{"formula": "Ti6Be6GeB6", "sg": "P1", "case": "(011) surface", "xc": "ML-r²SCAN", "workfunction [eV]": 4.20}
{"formula": "YGa0.25Sc0.75O3/SrTiO3 heterojunction (substrate: Ba0.5Pb0.5HfO3(001))", "xc": "an ML model of a dielectric-dependent hybrid + SOC", "remark": "this method failed a lab check", "conduction-band offset (SrTiO3 minus YGa0.25Sc0.75O3) [eV]": -2.53}
{"formula": "Mg2SnO4", "sg": "Fd-3m", "case": "neutral Sn vacancy, Sn-rich", "xc": "ML-r²SCAN", "defect formation enthalpy ΔHf [eV]": 10.82}
{"formula": "TiNiF6", "sg": "R-3, #148", "case": "temperature: 300 K", "xc": "ML-r2SCAN+U", "κ_lat without phonon-isotope scattering [W m-1 K-1]": 6.0}
{"formula": "a-Ti0.32Sb0.19P0.49", "xc": "ML-r2SCAN+rVV10", "remark": "a learned potential made the glass", "density [g/cc]": 4.64}
{"formula": "Zr0.66Cu0.2Al0.14 amorphous alloy", "xc": "ML-r²SCAN", "remark": "a learned potential made the glass; the modulus is about 15% above a fully relaxed glass's", "modulus of elasticity in tension [GPa]": 80}
{"formula": "Pb2GeO4", "sg": "P4_2/mbc, #135", "case": "temperature: 300 K", "xc": "ML-r2SCAN+U", "κ_lat without phonon-isotope scattering [W m-1 K-1]": 2.97}
{"formula": "TcCdO4Cl", "sg": "P6_3/m, #176", "xc": "ML-r²SCAN", "estimated VBM–CBM gap [eV]": 3.08}